Estimates, from a fitted model

Table. ML-estimated formation enthalpy [eV/atom].
PrFO = -4.2
K₃AlH₆ = -0.32
CaAl4Ni = -0.44
Fe₁.₄₂Cr₀.₅₈O₃ (R3̄c) = -1.9
Co₂YbRh = -0.30
Pr4Ni5SO14 = -2.4
Ta₀.₈Nb₁.₂N₀.₈₆ = -0.9
CuI₂ = -0.23
Cd₂Au₃I₁₃ = -0.23
SeIr = -0.17
FeCu₂SnTe₄ = -0.18
Sb₀.₅₅Cr₀.₄₅ (Fm3̄m) = -0.10
K₃FeErAgCl₁₀ = -1.9
SbAs₆Pd₁₇ = -0.43
ErScO₃ = -3.9
InFeCu₂S₄ = -0.58